According to ML-r²SCAN, the (201) Al8Cu3Pt10Y surface [Pm, monoclinic] has a surface energy σ of 1.60 J/m^2.

According to ML-r2SCAN+U, the (102) La2MnO6V surface [P21/c, monoclinic] has a surface energy σ of 1.07 J/m^2.

According to ML-r2SCAN+rVV10, the (111) surface of Sb4O(NO3)(AsO4)3 [Cm] has a surface energy σ of 0.48 J/m^2.

At the ML-r2SCAN+rVV10 level, the (11-1) As4Ca8Hf3Se6Te2 surface [C2/m, monoclinic] shows a surface energy σ of 0.67 J/m^2.